Rough figures, taken from calculations and perturbed at random.

We report the approximate HSE06+SOC barrier height for holes going from the first layer to the second layer for a Ga$_{0.5}$In$_{0.5}$As/InP$_{0.875}$As$_{0.125}$ heterostructure (substrate: InP(001)) as 0.48 eV.
[approximate r²SCAN with HSE06 band edges] The p-type Schottky barrier for the Si(110)–Er$_3$Si$_5$ interface, with interfacial P (remark: this method failed its lab check; 4f levels left out) is 0.8 eV.
Next is the Ga$_{Si}$-Ga$_{Si}$ associate in zinc-blende Si$_{0.5}$Ge$_{0.5}$ (No. 216, ordered alloy phase), where approximate HSE06 hybrid DFT puts the trap level E$_t$ − E$_v$ (−2/−1) at -0.02 eV.
Using approximate r²SCAN+rVV10 with HSE06 band edges, we find that the barrier height for electrons going from the bottom layer to the top layer for the MoTeSe/MoSeTe vdW heterojunction is about -0.86 eV.
For Li_i at the GaAs/Ge(001) heterointerface (1.55×10¹⁴ cm⁻²), the dopant energy difference (GaAs interior minus Ge interior) expected from approximate r2SCAN meta-GGA is about 0.15 eV.
For a system consisting of Cu as an interstitial at the interface of Si0.5Ge0.5 on Si(111) (1.95×10¹⁴ per cm²) (remark: another sort of site lies lower; the alloy is an ordered stand-in), the approximate HSE06 hybrid DFT energy of segregation to the interface from within Si$_{0.5}$Ge$_{0.5}$ is about -0.15 eV.
